# Approximate values from a learned model (not calculations)

Compound & Space group & Case & Functional & Remark & Defect formation energy E^f for a mid-gap Fermi level [eV] \\
\hline
yttrium selenide fluoride & P21/m & O_F center, in the growth that favours it most & ML-r²SCAN with HSE06 band edges & further charges may be stable & -0.11 \\
Be2PoTe & Pmc21 & Nb_Po center, in the growth that favours it most & ML-r²SCAN+rVV10 with HSE06 band edges & further charges may be stable & 3.19 \\
sulphur & P3121 & S_i center, in the growth that favours it most & ML-r²SCAN+rVV10 with HSE06 band edges & further charges may be stable & 0.85 \\
ruthenium monosilicide & P213 & B_Si center, in the growth that favours it most & ML-r²SCAN with HSE06 band edges & further charges may be stable & 1.18 \\